Estimated by a model fitted to DFT

With ML-estimated r²SCAN+rVV10, we obtain for Bi3Se4(0001) grown on BaHBr(001) (remark: this method failed a lab check: work of separation) a work of separation per unit area of 0.2 J/m^2.